Surrogate-model predictions

Crystal, Functional, Work of separation [J/m²]
tetragonal Mn2Au (001) grown on hexagonal Ti (0001), ML-r2SCAN+rVV10, 3.93